# Values estimated by a neural network for known or invented materials

Calculations on Ca2RhPdZn4 (P1) with ML-r2SCAN yield an elastic modulus c11 of 92 GPa. With ML-r2SCAN+rVV10 with HSE06 band edges, we obtain for the point defect Mg_{In} in In2Se3 (Cc) (under the most favorable growth conditions for the defect) (remark: further charges may be stable) a formation energy in the +1 charge state with the Fermi level at the valence band maximum of 1.17 eV.